Surrogate-model predictions

the FePt(001) (P4/mmm)/FeAs2(010) (Pnnm) interface was studied in ML-r2SCAN+rVV10 (remark: this method failed a lab check: work of separation), where its ideal work of separation equals 2.99 J/m². the V(110)/Nb2C(01−11) (anti-CdI2 structure) interface was studied in ML-r2SCAN+rVV10 (remark: this method has passed no lab check, and failed one on pairs that react), where its ideal work of separation equals 4.67 J/m². the Co(110) (Fm-3m)/ZrSi2(021) (Cmcm) interface was studied in ML-r2SCAN+rVV10, where its ideal work of separation equals 4.06 J/m². the Ni(111)/LaGaO3(010) (orthorhombic perovskite structure) interface was studied in ML-r2SCAN+rVV10 (remark: this method failed a lab check: a work of adhesion's change between two substrates), where its ideal work of separation equals 2.22 J/m². the Sr2TiO4(001) (I4/mmm)/RbAu(110) (Pm-3m) interface was studied in ML-r2SCAN+rVV10, where its ideal work of separation equals 0.6 J/m². the Ni(110) (Fm-3m)/Ba4Sb2O(001) (I4/mmm) interface was studied in ML-r2SCAN+rVV10 (remark: this method failed a lab check: work of separation), where its ideal work of separation equals 1.77 J/m². the Fe(110) (Im-3m)/KCuO2(010) (Cmcm) interface was studied in ML-r2SCAN+rVV10 (remark: this method failed a lab check: work of separation), where its ideal work of separation equals 0.36 J/m². R-3m RbLuSe2(0001) on F-43m ZnSe(111)A was studied in ML-r2SCAN+rVV10, where its ideal work of separation equals 0.32 J/m².